{"compound": "Ca2MoIr3O8", "space_group": "No. 4", "system": "for T = 300 K", "method": "ML-r2SCAN meta-GGA", "lattice thermal diffusivity [mm²/s]": 2.46}